Estimates, from a fitted model

Columns: ML-estimated formation energy [eV/atom]; ML-estimated thermal conductivity [W/(cm K)]; ML-estimated melting point T_m [kelvin]; ML-estimated tensile modulus [gigapascals]
NbLiN2 | -1.08, 0.076, 1721, 215
VS0.0104Se1.0326 | -0.97, 0.061, 2124, 127
KZnNiHF6 | -2.47, 0.0194, 1011, 79
In2BaRbF9 | -3.17, 0.0116, 1138, 57
MgCs4Cl6 (R-3c) | -2.32, 0.0051, 879, 20.5
FeYCaO4 | -2.99, 0.0439, 1951, 175
ScLa3O6 (R-3) | -3.82, 0.0380, 2455, 145
Br3MgRb | -1.96, 0.0072, 816, 23.8
NiGa2 | -0.34, 0.73, 1051, 116
MoO (Fm-3m) | -1.34, 0.311, 1928, 261
Y4HfGe4 | -0.96, 0.059, 2057, 138
Pb3Fe5 | 0.17, 0.067, 1155, 87
Co3Cr5 | 0.02, 0.116, 1624, 269
Zn3Cs2 | -0.07, 0.078, 535, 15.1
Nd2.86Hf0.14Fe5O12 | -2.54, 0.0414, 1826, 167
BS4Ta | -0.82, 0.0492, 1323, 64